Machine-learning estimates (not calculations)

With ML-DFT-r2SCAN, we obtain for the (001) monoclinic SrZn4Ga3Ir9 surface in C2/m a work function of 3.19 eV.
Calculations on Sn39Al22Te39 glass with ML-r²SCAN+rVV10 (remark: a learned potential made the glass) yield a mass density of 5.29 g/cm^3.
With ML-evGW0, we obtain for MgCdSe2 in Cmme a predicted bandgap energy of 3.09 eV.
Calculations on the NbSe2(0001) (P63/mmc)/LaSn3(100) (Pm-3m) interface with ML-r²SCAN+rVV10 (remark: this method failed a lab check) yield an ideal work of separation of 1.41 J/m².
With ML-r²SCAN with hybrid band edges, we obtain for amorphous Pb0.6Ga0.4O1.8 on Si (remark: a learned potential made the glass; this method failed a lab check) a conduction band offset of Pb0.6Ga0.4O1.8 with respect to Si of 0.11 eV.
With ML-HSE06 + spin-orbit coupling, we obtain for the ZnxCd1−xTe (x = 0.0625)/In0.1875Al0.8125P0.0625Sb0.9375 interface on ZnTe(001) (remark: this method failed a lab check) a valence band offset of Zn0.0625Cd0.9375Te with respect to In0.1875Al0.8125P0.0625Sb0.9375 of -0.26 eV.
Calculations on Si0.51B0.28Mg0.21O1.061N0.393 glass with ML-r²SCAN+rVV10 (remark: a learned potential made the glass) yield a formation energy of -2.31 eV atom⁻¹.
With ML-DFT-r2SCAN, we obtain for orthorhombic Hf5Sc2CdSiC5 in Pmmn a bulk modulus B of 153 GPa.
Calculations on orthorhombic La5AsTe4 in Immm with ML-DFT-r2SCAN (remark: without LO-TO splitting) yield a maximum zone-center phonon frequency (no LO-TO splitting) of 166 cm-1.
Calculations on Nb42Si48N10 glass (2.334 g/cm3) with ML-DFT-r2SCAN (remark: a learned potential made the glass) yield a static dielectric constant of 17.9.
Calculations on ZnBe2Se3 in Imm2 with ML-HSE06 with spin-orbit coupling where it matters, averaged at 300 K, over all directions yield a direction-averaged hole mass from HSE06 of 0.50 mₑ.
Calculations on amorphous Zn50S29In21 oxide with ML-r²SCAN+rVV10 (remark: a learned potential made the glass) yield a mass density of 4.89 g/cm^3.
Calculations on trigonal CdAlAsS in P3m1 with ML-r²SCAN+rVV10 yield a predicted bandgap energy of 1.73 eV.
Calculations on monoclinic Mg2BeSeSO in Cc with ML-r²SCAN+rVV10 yield an elastic shear modulus of 36.6 GPa.
Calculations on a V3Ti/Al2O3 stack, with 7 O/nm² at the interface with ML-DFT-r2SCAN (remark: a learned potential made the glass) yield a work of adhesion Wad for rigid separation of 2.11 J/m².
With ML-r²SCAN+rVV10 with HSE06 band edges, we obtain for ZnAl2S4(110) (Fd-3m) with a CrCl3(0001) (R-3) overlayer a valence band offset of CrCl3 with respect to ZnAl2S4 of -1.32 eV.
Calculations on hexagonal Mg4W2SnSi in P-6m2 with ML-DFT-r2SCAN yield an elastic shear modulus of 50 GPa.
Calculations on Na(100) (Im-3m)/SrF2(111) (Fm-3m) with ML-r²SCAN+rVV10 with HSE06 band edges (remark: this method failed a lab check) yield a Schottky barrier Φn of 1.35 eV.
Calculations on the (10-2) surface of Sr2HgTeO6 in P21/c with ML-DFT-r2SCAN yield a VBM depth below vacuum of 5.19 eV.
Calculations on monoclinic Ga16Al16BiAs31 in Cm (at 300 K) with ML-DFT-r2SCAN yield an isotopically pure lattice thermal conductivity of 22.1 W m-1 K-1.
Calculations on a neutral Ca-site vacancy in tetragonal Ca4Al6WO16 in I-4 (Ca-rich) with ML-DFT-r2SCAN yield a ΔEf of 10.73 eV.
With ML-r²SCAN, quasi-harmonic to first order, we obtain for rhombohedral ZnSiO3 in R-3 a direction-averaged linear expansion coefficient αL(300 K) computed with the r2SCAN functional of 7.8 ppm/°C.
With ML-r²SCAN+U+rVV10, we obtain for trigonal CrCoICl3 in P-3m1 a bulk modulus B of 21.2 GPa.
With ML-QSGW, we obtain for monoclinic CuAuSe3 in C2/c a predicted bandgap energy of 0.90 eV.
With ML-r²SCAN+U and HSE06, we obtain for monoclinic Ag2Ca3F8 in C2/m an ε(0) of 6.7.
With ML-DFT-r2SCAN, we obtain for a NiTc/Al2O3 stack (remark: a learned potential made the glass; this method failed a lab check) an effective work function (EWF) of 4.37 eV.
Calculations on a Li-site vacancy in tetragonal Li3InP2 in I-42d (in the growth that favours it most) with ML-r²SCAN with HSE06 band edges (remark: further charges may be stable) yield a formation energy with the Fermi level at midgap of 0.32 eV.
With ML-r²SCAN+rVV10, we obtain for TiN(001) on SrSnO3(001) (remark: this method failed a lab check) an ideal work of separation of 2.04 J/m².
With ML-DFT-HSE06, we obtain for amorphous Sb12Si10Te66Ga12 (remark: a learned potential made the glass) a predicted band gap excluding tail states of 1.41 eV.
Calculations on AlP(001) with an Ir2Si overlayer with ML-DFT-r2SCAN yield an interface energy of 0.73 J/m².
Calculations on trigonal CdSb2O6 in P312 with ML-DFT-r2SCAN yield an ε(0) of 10.2.
Calculations on a neutral Mn-site vacancy in tetragonal Mn7Ni8Co5 in P4/mmm (Mn-rich) with ML-DFT-r2SCAN yield a ΔEf of 2.08 eV.